ML estimates for materials that may not exist (not calculations).

Within ML-r²SCAN shifted to the HSE06 gap, FrTiSbO4 in Pmmn is found to have a long-wavelength refractive index of 1.9.
Within ML-r2SCAN, C₁₄Ca₅CuFe₄O₄₀ in P1̄ is found to have a cohesive energy of the solid of 5.8 eV per atom.
the zinc selenide/In₀.₆₂₅Al₀.₁₂₅Ga₀.₂₅As₀.₅P₀.₅ heterojunction, strained to GaAs (110) was studied in ML-HSE06+SOC, where its estimated energy gap of the second layer equals 1.3 eV.
Al₂BeN₄Sn₂ in P3m1 was studied in ML-r²SCAN+rVV10, where its atomic volume equals 13 Å³/atom.
BaCuS₃Y in Immm was studied in ML-r2SCAN, where its polaron binding energy Ep (holes) equals 63 meV.
BiSr₄ in P3₁21 was studied in ML-r2SCAN, where its modulus of elasticity in tension equals 23 GPa.
Within ML-r2SCAN, CaZn5 in P-62m is found to have an elastic constant C12 of 43 GPa.
Within ML-r2SCAN, PdSnTh₄ in P2₁/m is found to have a total DOS at the Fermi energy calculated with SOC of 1.0 per eV per atom.
Ag₂GeRb₂Se₄ in Fddd was studied in ML-r²SCAN+rVV10 shifted to the HSE06 gap, where its limiting efficiency of a 0.5-micrometre-thick solar cell based on the direct absorption spectrum equals 14 %.
Within ML-r2SCAN, Mg15Ag in P21/m is found to have a lowest bare plasma energy over all polarisations of 5.8 eV.
Within ML-HSE06+SOC, the MgS₀.₁₂₅Se₀.₅₆₂₅Te₀.₃₁₂₅/Al₀.₅₆₂₅Ga₀.₄₃₇₅As₀.₆₈₇₅Sb₀.₃₁₂₅ heterojunction, strained to InP (110) is found to have an estimated energy gap of the second layer of 1.4 eV.
Within ML-r²SCAN+SOC, In₂O₆W in P4₂/mnm is found to have a r2SCAN gap with SOC of 2.1 eV.
the (312̄) K₂PbS₂ surface in C2/c was studied in ML-r2SCAN, where its estimated band gap at the surface equals 2.0 eV.
Within ML-r2SCAN, Ce₂P₃Y in Immm is found to have a bandwidth of hyperbolic dispersion of 0.00 eV.
Within ML-r2SCAN, Ca2BTe3PPt3 in P4/nmm is found to have an elastic constant C11 of 121 GPa.
Within ML-r2SCAN, Co₆Pt₂ScSi₄Tb₂ in P4mm is found to have an elastic constant C44 of 96 GPa.